At the ML-r2SCAN+rVV10 level, LaH$_2$Cl (No. 11) shows a splitting of the top two valence bands of 0.638 eV.

According to ML-r2SCAN+rVV10, RbLi2VO4 (Ama2) has a splitting of the top two valence bands of 0.005 eV.

At the ML-r2SCAN meta-GGA level, Rb$_2$CaPd$_2$O$_4$ (No. 12) shows a splitting of the top two valence bands of 0.249 eV.

At the ML-r2SCAN meta-GGA level, V$_2$Si$_2$O$_8$(SO$_4$) (No. 9) shows a splitting of the top two valence bands of 0.018 eV.

At the ML-r2SCAN meta-GGA level, Li$_2$CdGeS$_4$ (No. 82) shows a splitting of the top two valence bands of 0.091 eV.

According to ML-r2SCAN meta-GGA, BeTeO$_3$ (No. 4) has a splitting of the top two valence bands of 0.041 eV.

According to ML-r2SCAN+rVV10, Cu$_2$CdGeTe$_3$Se (No. 8) has a splitting of the top two valence bands of 0.005 eV.

At the ML-r2SCAN meta-GGA level, Rb$_2$NaAlH$_6$ (No. 225) shows a splitting of the top two valence bands of 0.593 eV.

According to ML-r2SCAN+rVV10, GeH$_{14}$Se$_{14}$O$_4$ (No. 58) has a splitting of the top two valence bands of 0.003 eV.

According to ML-r2SCAN meta-GGA, K$_2$ZrF$_6$ (No. 186) has a splitting of the top two valence bands of 0.001 eV.

According to ML-r2SCAN meta-GGA, BiZrTaO6 (P-31c) has a splitting of the top two valence bands of 1.120 eV.

According to ML-r2SCAN meta-GGA, Ba$_4$Y$_2$Bi$_2$Sb$_2$O$_{15}$ (No. 14) has a splitting of the top two valence bands of 0.017 eV.